Approximate values from a learned model for materials that may not exist:

[ML-r2SCAN+rVV10] Ni(111)–ζ-Fe2N-structured Mo2C(110) interface (remark: this method failed a lab check): work of separation (WoS) = 4.20 J m-2
[ML-r2SCAN+rVV10] Nb(110) on TiAl-ended Ti3AlC(001) (antiperovskite structure) (remark: this method failed a lab check): work of separation (WoS) = 3.39 J m-2
[ML-r2SCAN+rVV10] Sn(100)–ZrO2(100) (polar orthorhombic hafnia type) interface (remark: this method failed a lab check): work of separation (WoS) = 0.52 J m-2
[ML-r2SCAN+rVV10] Sn(100)–TaN-ended ε-Fe2N-structured Ta2N(−12−11) interface (remark: this method failed a lab check): work of separation (WoS) = 2.40 J m-2
[ML-r2SCAN+rVV10] Al(001)–Hf-ended orthorhombic perovskite-structured SrHfO3(010) interface (remark: this method failed a lab check): work of separation (WoS) = 1.21 J m-2
[ML-r2SCAN+rVV10] Y(0001)–CuAl2-structured Ta2B(101) interface (remark: this method failed a lab check): work of separation (WoS) = 3.39 J m-2
[ML-r2SCAN+rVV10] Ag(001)–FeSi-structured CoSi(110) interface (remark: this method failed a lab check): work of separation (WoS) = 2.11 J m-2
[ML-r2SCAN+rVV10] Pd(001) on NaF(001) (rock salt structure) (remark: this method failed a lab check): work of separation (WoS) = 0.50 J m-2
[ML-r2SCAN+rVV10] Pb(001)–rutile-structured ZnF2(110) interface (remark: this method failed a lab check): work of separation (WoS) = 0.42 J m-2
[ML-r2SCAN+rVV10] In(101)–B-ended aluminium diboride-structured TiB2(0001) interface (remark: this method failed a lab check): work of separation (WoS) = 2.42 J m-2
[ML-r2SCAN+rVV10] Co(0001)–molybdenum disilicide-structured MoSi2(110) interface (remark: this method failed a lab check): work of separation (WoS) = 4.26 J m-2
[ML-r2SCAN+rVV10] CuPd(110)–BaO-ended cubic perovskite-structured BaTiO3(001) interface (remark: this method failed a lab check): work of separation (WoS) = 0.82 J m-2
[ML-r2SCAN+rVV10] Cu(111)–ZrO2(−111) (baddeleyite type) interface (remark: this method failed a lab check): work of separation (WoS) = 0.98 J m-2
[ML-r2SCAN+rVV10] Pb(001)–TiO2-ended cubic perovskite-structured BaTiO3(001) interface (remark: this method failed a lab check): work of separation (WoS) = 0.59 J m-2
[ML-r2SCAN+rVV10] Au(001)–MnP-structured NiGe(011) interface (remark: this method failed a lab check): work of separation (WoS) = 2.20 J m-2
[ML-r2SCAN+rVV10] Ni(111) on BaF2(110) (fluorite structure) (remark: this method failed a lab check): work of separation (WoS) = 0.48 J m-2
[ML-r2SCAN+rVV10] Re(0001)–A-type sesquioxide-structured La2O3(0001) interface (remark: this method failed a lab check): work of separation (WoS) = 1.34 J m-2
[ML-r2SCAN+rVV10] AgMg(110)–rock salt-structured CaO(110) interface (remark: this method failed a lab check): work of separation (WoS) = 1.46 J m-2
[ML-r2SCAN+rVV10] Al3Sc(111)–Mo-ended tungsten carbide-structured MoC(0001) interface (remark: this method failed a lab check): work of separation (WoS) = 3.83 J m-2
[ML-r2SCAN+rVV10] Li(110)–ruthenium diboride-structured RuB2(110) interface (remark: this method failed a lab check): work of separation (WoS) = 2.80 J m-2
[ML-r2SCAN+rVV10] W(110)–spinel-structured MgAl2O4(001) interface (remark: this method failed a lab check): work of separation (WoS) = 0.97 J m-2
[ML-r2SCAN+rVV10] Sb(0001)–rhombohedral perovskite-structured LaAlO3(10−14) interface (remark: this method failed a lab check): work of separation (WoS) = 0.39 J m-2
[ML-r2SCAN+rVV10] NiAl(110) on MgWO4(−111) (wolframite structure) (remark: this method failed a lab check): work of separation (WoS) = 0.79 J m-2
[ML-r2SCAN+rVV10] Rh(111)–TaN-ended TaN(0001) (ε-TaN type) interface (remark: this method failed a lab check): work of separation (WoS) = 2.88 J m-2
[ML-r2SCAN+rVV10] Ir(111)–β-NaFeO2-structured MgSiN2(010) interface (remark: this method failed a lab check): work of separation (WoS) = 2.25 J m-2
[ML-r2SCAN+rVV10] Cr(110)–rock salt-structured ScN(001) interface (remark: this method failed a lab check): work of separation (WoS) = 1.93 J m-2
[ML-r2SCAN+rVV10] Ni(111)–rock salt-structured HfC(110) interface (remark: this method failed a lab check): work of separation (WoS) = 4.59 J m-2
[ML-r2SCAN+rVV10] Ir(001)–zircon-structured YVO4(110) interface (remark: this method failed a lab check): work of separation (WoS) = 1.28 J m-2
[ML-r2SCAN+rVV10] Re(0001)–fluorite-structured BaF2(110) interface (remark: this method failed a lab check): work of separation (WoS) = 0.49 J m-2
[ML-r2SCAN+rVV10] Pb(111)–rock salt-structured KCl(110) interface (remark: this method failed a lab check): work of separation (WoS) = 0.24 J m-2
[ML-r2SCAN+rVV10] Pb(001) on YPO4(100) (zircon structure) (remark: this method failed a lab check): work of separation (WoS) = 0.41 J m-2
[ML-r2SCAN+rVV10] Tl(0001)–Hf-ended orthorhombic perovskite-structured SrHfO3(010) interface (remark: this method failed a lab check): work of separation (WoS) = 0.64 J m-2